Formula & Symmetry & System & Functional & Remark & Result \\
\hline
Cu4ScBi2Te & No. 4 & - & ML-r2SCAN+rVV10 & - & formation energy -0.21 eV per atom \\
Cu (copper) & - & dilute P solute & ML-r2SCAN meta-GGA & - & impurity solution energy relative to its pure element 0.19 eV \\
Ca2AsCl & No. 166 & - & ML-r2SCAN+rVV10 & - & isotopically pure average lattice thermal conductivity at 300 K (r2SCAN, BTE) 2.63 W m-1 K-1 \\
Co8GaO4(AsO4)3F4 & P1 & - & ML-r2SCAN+U & - & modulus of rigidity (G) 46.5 GPa \\
CaYbBr4 & No. 65 & - & ML-r2SCAN+rVV10 & - & CBM effective mass 0.51 m_0 \\
CdSb2 & I4122 & interstitial Co & an ML model of the study of a defect (r2SCAN+rVV10, against HSE06's band edges) & further charges may be stable & E_form (mid-gap Fermi level, growth conditions favoring the defect) 1.19 eV \\
amorphous Hf0.33Te0.3Al0.2Zr0.17Ox & - & - & ML-r2SCAN+rVV10 & a learned potential made the glass & elastic modulus 96 GPa \\
amorphous Sn0.6Zn0.25Ga0.15Ox & - & - & ML-r2SCAN+rVV10 & a learned potential made the glass & elastic modulus 122 GPa \\
P63mc GaN(10-10) on P-3m1 SrMg2Sb2(0001) & - & - & ML-r2SCAN+rVV10 with HSE06 band edges & - & ΔEv (GaN relative to SrMg2Sb2) -1.71 eV \\
junction between GaAsSb (81.25% Sb) and InAsP (93.75% P), coherently strained to (001)-oriented In0.81Al0.19As & - & - & ML-HSE06 + SOC & this method failed a lab check & ΔEc (InAs0.0625P0.9375 relative to GaAs0.1875Sb0.8125) -0.30 eV \\
GaAsO4 (gallium orthoarsenate) & No. 152 & C at the O position (CO) & ML-r2SCAN with HSE06 band edges & further charges may be stable & trap level Et − Ev (0/-) 4.34 eV \\
KAlHfO4 & Imma & (110) surface & ML-r2SCAN meta-GGA & - & surface energy σ 0.76 J/m² \\
junction between YAl0.5In0.5O3 and BaTi0.75Ge0.25O3, coherently strained to (001)-oriented NdScO3 & - & - & an ML model of a dielectric-dependent hybrid + SOC & this method failed a lab check & ΔEv (YAl0.5In0.5O3 relative to BaTi0.75Ge0.25O3) -0.36 eV \\
Cd3Se2S & No. 9 & F at the S position (FS) & ML-r2SCAN+rVV10 with HSE06 band edges & further charges may be stable & trap level Et − Ev (+/0) 1.69 eV \\
MoSc on amorphous Al2O3 with 7 O/nm² between them & - & - & ML-r2SCAN meta-GGA & a learned potential made the glass; this method failed a lab check & EWF 3.28 eV \\
Nd4TeSe5 & R3 & interstitial Se, in the growth that favours it most & ML-r2SCAN with HSE06 band edges & further charges may be stable & defect formation energy with EF halfway between the VBM and CBM 1.31 eV \\
Er3Si5/Ga2AsSb(110) contact & - & - & ML-r2SCAN with HSE06 band edges & this method failed a lab check; 4f levels left out & Schottky barrier to the conduction band 0.04 eV \\
Mg6Sn2Ge & No. 71 & - & ML-r2SCAN meta-GGA & - & modulus of rigidity (G) 38.5 GPa \\
CuLu3As2Te2 & No. 115 & Cu vacancy (VCu), in the growth that favours it most & ML-r2SCAN with HSE06 band edges & further charges may be stable & defect formation energy with EF halfway between the VBM and CBM -0.06 eV \\
Mg3FeRh2GePd2 & No. 10 & - & ML-r2SCAN meta-GGA & - & formation energy -0.53 eV per atom \\
HfRu2 & P63/mmc & (10-10) surface & ML-r2SCAN meta-GGA & - & DFT-r2SCAN adsorption energy of atomic fluorine -2.61 eV \\
AcBe2Si2 & No. 14 & - & ML-r2SCAN meta-GGA & - & modulus of rigidity (G) 62 GPa \\
Li3Bi3TiSe8 & No. 148 & - & ML-r2SCAN+rVV10 & - & mh 0.43 m_0 \\
Ag3Ba & No. 12 & - & ML-r2SCAN meta-GGA & - & Drude plasma energy ħΩ_p 3.97 eV \\
Ta2C/BeTe(110) contact & - & - & ML-r2SCAN meta-GGA & - & interfacial energy per unit area (γ_int) 1.60 J/m² \\
Si3SnSb2Ir & No. 42 & - & ML-r2SCAN meta-GGA & - & formation energy -0.06 eV per atom \\
Mn2Ge9Zn & No. 123 & - & ML-r2SCAN meta-GGA & - & predicted band gap 0.00 eV \\
Sc (scandium) & No. 194 & dilute Ti solute & ML-r2SCAN meta-GGA & - & impurity solution energy relative to its pure element 0.48 eV \\
amorphous Te0.45Sb0.29Ge0.26 & - & - & ML-r2SCAN+D3 & a learned potential made the glass & formation energy per atom (ΔEf) 0.05 eV per atom \\
NiPtGe2 & No. 11 & - & ML-r2SCAN meta-GGA & - & Drude plasma energy ħΩ_p 4.69 eV \\
Fm-3m NiSi2(110) on R-3m Sb2Te3(0001) & - & - & ML-r2SCAN+rVV10 with HSE06 band edges & this method failed a lab check & Schottky barrier to the conduction band -0.17 eV \\
Y11GaAl12N24 & No. 6 & (11-1) facet & ML-r2SCAN meta-GGA & - & surface energy σ 1.56 J/m² \\